## Mg3ZnSe4 (magnesium zinc selenide) (P-43m), interstitial magnesium (Mg(i))
ML-HSE results
remark: further charges may be stable
donor level (+1/0) above Ev: 3.12 eV